Every entry in this file is a machine-learned estimate of what the listed functional would return, not a calculated or measured result. Some random noise has been added.

Our ML-HSE estimate of the binding energy (positive if they attract) (between neutral defects) for the La–Pd complex (La_Hf–Pd_i) in HfZrO4 (Pc, an ordered alloy) is 4.99 eV.
ML-HSE predicts the E<sub>b</sub> (neutral defects, energy cost of separating the pair) for a complex of a chromium-on-indium substitution and a fluorine interstitial (Cr<sub>In</sub>–F<sub>i</sub>) in bixbyite In<sub>2</sub>O<sub>3</sub> to be 2.07 eV.
ML-HSE binding energy (positive if bound) for neutral defects for a bismuth–tungsten defect pair (Bi_O–W_Ce) in ceria (cerium(IV) oxide): 1.9 eV.
This section concerns Zn-site Nb adjacent to O-site C in wurtzite zinc oxide (P6₃mc), whose pairing energy (neutral defects, > 0 is attractive) in ML-HSE is about 3.9 eV.
What does ML-HSE give for the pair binding energy for neutral defects (energy cost of separating the pair) of sodium incorporated on the indium sublattice paired with zinc in an interstitial position in CuAu-I ordered In0.5Ga0.5As (ordered alloy)? about 2.9 eV.
Turning to the (Nb_i–Si_Zn) defect complex in cubic ZnS, the ML-HSE binding energy of the complex (> 0 is attractive) for neutral defects amounts to about 2.7 eV.
As for interstitial Cl adjacent to a Cr dopant on a W site in 2H-WSe$_2$ (P6$_3$/mmc), the complex binding energy for neutral defects (> 0 is attractive) with ML-HSE comes out at 0.39 eV.
When the Au_{Si}–Co_{Si} complex in sinoite (disilicon dinitride oxide) is treated with ML-HSE, the binding energy (positive if they attract) (between neutral defects) is 2.32 eV.
In ML-HSE, the E_bind (neutral pair from neutral constituents, energy cost of separating the pair) associated with the Feᵢ-P_As complex in CuAu-type InGaAs₂ (atomically ordered alloy) is 0.72 eV.
For a system consisting of a W–W defect pair (W_Sn–W_Sn) in rutile tin(IV) oxide (No. 136), the ML-HSE binding energy E_b for neutral pair from neutral constituents (positive = bound) is -0.9 eV.
The association energy (isolated defects minus complex) for neutral pair from neutral constituents for Sb on Zr's site next to Se on O's site in HfZrO4 (Pc, an ordered alloy), according to ML-HSE, is 0.5 eV.
The value we adopt for the ML-HSE pairing energy for neutral defects (energy released on pairing) of Bi substituting for Te neighboring Cl substituting for Te in zincblende cadmium(II) telluride is about 1.7 eV.
